Machine-learning estimates, not calculations

Formula & Theory & Remark & Work of interfacial separation [J m-2] \\
\hline
P4/nmm NdOCl(001) grown on P6_3/mmc YSF(10-10) & estimated r2SCAN+rVV10 & - & 0.6 \\
P6_3/mmc Ta2GaC(0001) grown on Im-3m Nb(110) & estimated r2SCAN+rVV10 & - & 5.4 \\
Fd-3m ZrMo2(110) grown on Cmc2_1 Si2N2O(110) & estimated r2SCAN+rVV10 & this method failed a lab check: work of separation & 2.8 \\
Fm-3m Pd(111) grown on P6_3/mmc Li3P(10-10) & estimated r2SCAN+rVV10 & this method failed a lab check: work of separation & 1.9 \\